Formula	Symmetry	Functional	Average linear CTE at room temperature (r2SCAN) [ppm/°C]
Bi2GaSc3Ba8Sb2O24	Fdd2, No. 43	ML-r2SCAN, quasi-harmonic to first order	9.6